Surrogate-model predictions

Calculations on P2/c GdTaO4(001) on Fddd BaAu2P4(001) with ML-predicted r²SCAN+rVV10 yield a work per unit area to separate the interface into two free surfaces of 0.84 J m⁻².